Surrogate-model predictions

{"formula": "alpha-quartz silica", "case": "Ga_{Si}–P_{O} center", "xc": "estimated HSE06 hybrid DFT", "remark": "shallow levels aren't counted", "(+1/+2) CTL below the CBM [eV]": 5.97}